Estimates, from a fitted model

Each compound, then its ML-estimated volume per atom [Å³]
CO₃Sn, 14.62
MgSe₁₂V₄Zn, 21.5
H₂NO₃RbSe, 14.51
Ir₃Lu, 16.32
CsPbBr₁.₇Cl₁.₃, 37.1
AlBrH₆S₄, 17.09
H₁₀K₂LiO₁₉V₅, 11.29
Sr3As3O10Cl, 15.40